# Properties predicted by machine learning (not calculations)

[an ML model of a learned potential] amorphous Se0.56Te0.28Si0.16: ρ = 4.2 g cm⁻³
[an ML model of a learned potential] amorphous Ge26Si13S61: ρ = 2.5 g cm⁻³